Values estimated by a neural network for known or invented materials (not simulated directly):

strontia (space group Fm-3m, cubic), La incorporated on the Sr sublattice | ML-r2SCAN with HSE06 band edges (remark: further charges may be stable) | E(+1/0) - E_VBM 4.8 eV